crystal & symmetry & method & remark & highest phonon wavenumber at q = 0 (without LO–TO splitting) [cm-1] \\
\hline
ZnNiMo$_{2}$F$_{15}$ & P2$_{1}$2$_{1}$2$_{1}$, #19 & ML-r2SCAN+U & without LO-TO splitting & 751 \\
Sc$_{4}$Cr$_{3}$Bi$_{8}$SbO$_{24}$ & P2$_{1}$/c, #14 & ML-r2SCAN+U & without LO-TO splitting & 701 \\
LiAlHf$_{2}$N$_{4}$ & P1, #1 & ML-DFT-r2SCAN & without LO-TO splitting & 770 \\
Cu$_{4}$SiP$_{8}$ & I4$_{1}$/a, #88 & ML-DFT-r2SCAN & without LO-TO splitting & 514 \\
HfV$_{2}$Cd$_{2}$Pd$_{3}$O$_{13}$ & P-1, #2 & ML-r2SCANh & without LO-TO splitting & 866 \\
Cd$_{3}$Ti$_{2}$O$_{7}$ & Cmc2$_{1}$, #36 & ML-DFT-r2SCAN & without LO-TO splitting & 756 \\
BiZn$_{2}$LaO$_{6}$ & R3, #146 & ML-DFT-r2SCAN & without LO-TO splitting & 610 \\
BiCoTiS5 & P-1 & ML-r2SCAN+U & without LO-TO splitting & 399 \\